Estimated by a model fitted to DFT

Calculations on tetragonal dititanium nitride (111)/cubic Co2MnSi(110) with ML-predicted r2SCAN+rVV10 yield a work of separation of 3.93 J/m².
With ML-predicted r2SCAN+rVV10, we obtain for tetragonal scandium vanadate (100)/cubic boron arsenide (111)A a work of separation of 1.54 J/m².
With ML-predicted r2SCAN+rVV10, we obtain for orthorhombic aluminum tetraoxycarbide (010)/orthorhombic lanthanum gallate (110) a work of separation of 2.63 J/m².
Calculations on fcc copper(111)/tetragonal manganese dioxide (100) with ML-predicted r2SCAN+rVV10 (remark: this method failed a lab check: work of separation) yield a work of separation of 1.48 J/m².
With ML-predicted r2SCAN+rVV10, we obtain for Pnnm OsP2(010) on P3121 AlPO4(0001) a work of separation of 1.19 J/m².
Calculations on cubic trivanadium silicide (111)/rhombohedral MgAl2Se4(0001) with ML-predicted r2SCAN+rVV10 (remark: this method failed a lab check: work of separation) yield a work of separation of 1.26 J/m².
Calculations on cubic lead sulfide (100)/rhombohedral germanium telluride (11-20) with ML-predicted r2SCAN+rVV10 yield a work of separation of 0.38 J/m².
Calculations on hexagonal technetium(0001)/tetragonal barium molybdate (001) with ML-predicted r2SCAN+rVV10 (remark: this method failed a lab check: work of separation) yield a work of separation of 1.17 J/m².
With ML-predicted r2SCAN+rVV10, we obtain for orthorhombic Pd7Se4(010)/trigonal calcium metaantimonate (10-11) (remark: this method failed a lab check: work of separation) a work of separation of 0.95 J/m².
Calculations on cubic yttrium phosphide (100)/CsCl-type PrCd(111) with ML-predicted r2SCAN+rVV10 yield a work of separation of 1.22 J/m².
Calculations on cubic scandium arsenide (100)/oP10-CrB4(101) with ML-predicted r2SCAN+rVV10 yield a work of separation of 2.14 J/m².
With ML-predicted r2SCAN+rVV10, we obtain for NaTl-type LiGa(111)/trigonal Ti6O(0001) a work of separation of 2.12 J/m².
With ML-predicted r2SCAN+rVV10, we obtain for antimony(0001)/Zr-terminated zirconium tin carbide (0001) (remark: this method has passed no lab check, and failed one on pairs that react) a work of separation of 2.79 J/m².
Calculations on rhombohedral ScAlCO(01-12)/silica(001) [I-42d] with ML-predicted r2SCAN+rVV10 yield a work of separation of 1.49 J/m².
With ML-predicted r2SCAN+rVV10, we obtain for P63/mmc C(0001) on P21/m TiS3(001) (remark: this method failed a lab check: work of separation) a work of separation of 0.33 J/m².
Calculations on tetragonal AlInP2(001) [zincblende (100)]/tetragonal strontium orthotitanate (001) with ML-predicted r2SCAN+rVV10 yield a work of separation of 1.13 J/m².
With ML-predicted r2SCAN+rVV10, we obtain for P-3m1 Ta2C(0001) on Pbcm PbO(100) (remark: this method failed a lab check: work of separation) a work of separation of 1.05 J/m².
Calculations on orthorhombic BaCu2Se2(100)/cubic potassium tantalate (110) with ML-predicted r2SCAN+rVV10 yield a work of separation of 1.4 J/m².
Calculations on L12 ScRh3(111)/rhombohedral scandium chloride (0001) with ML-predicted r2SCAN+rVV10 (remark: this method failed a lab check: work of separation) yield a work of separation of 0.46 J/m².
Calculations on cubic rhodium silicide (100)/hexagonal AuSn(10-11) with ML-predicted r2SCAN+rVV10 yield a work of separation of 1.8 J/m².
With ML-predicted r2SCAN+rVV10, we obtain for tetragonal Nb3B2(100)/tetragonal InGaSb2(100) [zincblende (110)] (remark: this method failed a lab check: work of separation) a work of separation of 2.62 J/m².
With ML-predicted r2SCAN+rVV10, we obtain for rhombohedral PtTe(0001)/trigonal dititanium oxide (0001) a work of separation of 2.56 J/m².
With ML-predicted r2SCAN+rVV10, we obtain for bcc molybdenum(110)/cubic Cu3Au(100) a work of separation of 4.54 J/m².
With ML-predicted r2SCAN+rVV10, we obtain for orthorhombic LaRh(010)/orthorhombic Ir2Si(100) a work of separation of 3.22 J/m².
With ML-predicted r2SCAN+rVV10, we obtain for hexagonal tantalum disilicide (10-10)/C40 niobium digermanide (10-10) a work of separation of 4 J/m².
With ML-predicted r2SCAN+rVV10, we obtain for AlB2-type ThNi2(0001)/monoclinic Co2Al9(101) a work of separation of 4.03 J/m².
Calculations on CsCl-type PrCd(100)/fcc gold(100) with ML-predicted r2SCAN+rVV10 yield a work of separation of 3.02 J/m².
With ML-predicted r2SCAN+rVV10, we obtain for Pmmn TaNi3(010) on I-42d CuBSe2(101) (remark: this method failed a lab check: work of separation) a work of separation of 2.75 J/m².
With ML-predicted r2SCAN+rVV10, we obtain for Pmc21 AlInN2(100) [wurtzite (11-20)] on Fm-3m Li2S(111) a work of separation of 0.94 J/m².
Calculations on cubic copper niobium selenide (110)/cubic thallium hexachloroplatinate (110) with ML-predicted r2SCAN+rVV10 yield a work of separation of 0.41 J/m².
With ML-predicted r2SCAN+rVV10, we obtain for WC-type zirconium monotelluride (10-10)/cubic barium stannate (100) (remark: this method failed a lab check: work of separation) a work of separation of 0.48 J/m².
Calculations on I-42d ZnSnP2(100) on F-43m GaAs(100) with ML-predicted r2SCAN+rVV10 yield a work of separation of 1.71 J/m².